Machine-learning estimates, not calculations

formula; functional; remark; work of separation [J/m²]
AuCu3-type TmIn₃(110)/monoclinic BiS₂(110) junction; surrogate r2SCAN+rVV10; this method failed a lab check: work of separation; 1.65
AgMg(110) on V-ended V3Si(001) (A15 structure); surrogate r2SCAN+rVV10; this method has passed no lab check, and failed one on pairs that react; 2.42
hexagonal MoN(10-10)/orthorhombic ZnSb(100) junction; surrogate r2SCAN+rVV10; this method failed a lab check: work of separation; 1.46
CsCl-type YbIn(110)/rhombohedral Y₂C(0001) junction; surrogate r2SCAN+rVV10; -; 2
cubic V₃Sn(100)/rhombohedral PdCoO₂(01-15) junction; surrogate r2SCAN+rVV10; -; 4.12
I4/mmm Gd2BiO2(001) on P6/mmm TiB2(10-12); surrogate r2SCAN+rVV10; -; 2.72
hexagonal Ru(0001)/cubic CsBr(110) junction; surrogate r2SCAN+rVV10; this method failed a lab check: work of separation; 0.63
monoclinic Co₂Al₉(101)/trigonal HfSe₂(0001) junction; surrogate r2SCAN+rVV10; this method failed a lab check: work of separation; 0.95
post-perovskite CaPtO₃(001)/B1 NaI(100) junction; surrogate r2SCAN+rVV10; -; 0.76
Cd(0001)/PtCoO₂(01−12) (delafossite type); surrogate r2SCAN+rVV10; this method has passed no lab check, and failed one on pairs that react; 1.44
Pbcn W2C(010) on P-3m1 Zr5Te6(10-11); surrogate r2SCAN+rVV10; -; 2.59
marcasite-type CuSe₂(101)/NaCl-type NdTe(100) junction; surrogate r2SCAN+rVV10; -; 1.53
hexagonal Ti₂InN(0001)/tetragonal TiAl₃(001) junction; surrogate r2SCAN+rVV10; -; 4.59
orthorhombic Li₂PdO₂(001)/cubic SrS(100) junction; surrogate r2SCAN+rVV10; -; 0.48
CrB-type TaB(010)/tetragonal Ca₄As₂O(001) junction; surrogate r2SCAN+rVV10; this method failed a lab check: work of separation; 1.85
tetragonal Cr₅B₃(112)/tetragonal CrO₂(110) junction; surrogate r2SCAN+rVV10; -; 3.39
cubic SrHg(100)/cubic CdS(110) junction; surrogate r2SCAN+rVV10; this method failed a lab check: work of separation; 1.91
B2 HoRh(100)/cubic NbN(100) junction; surrogate r2SCAN+rVV10; -; 2.93
cubic ZrIr₃(100)/tetragonal Ni₃P(100) junction; surrogate r2SCAN+rVV10; -; 4.25
hexagonal NbAu₂(10-10)/orthorhombic Li₂PdO₂(011) junction; surrogate r2SCAN+rVV10; this method failed a lab check: work of separation; 2.99
rutile RuO₂(110)/orthorhombic MgTe₂O₅(110) junction; surrogate r2SCAN+rVV10; this method failed a lab check: work of separation; 0.75
Fd-3m YIr2(100) on Fm-3m RbI(110); surrogate r2SCAN+rVV10; this method failed a lab check: work of separation; 0.7
fcc Rh(100)/cubic Nb₃Sn(100) junction; surrogate r2SCAN+rVV10; -; 5.2
tetragonal V₈N(100)/hexagonal MoTe₂(0001) junction; surrogate r2SCAN+rVV10; this method failed a lab check: work of separation; 1.86